Predictions of a model fitted to DFT for materials that may not exist.

At the ML-r²SCAN shifted to the HSE06 gap level, GeSn2S4 (I-42m) shows an optical anisotropy Δn (589 nm) of 0.23.
At the ML-r²SCAN shifted to the HSE06 gap level, CaCsF6Tl (Imma, No. 74) shows an optical anisotropy Δn (589 nm) of 0.021.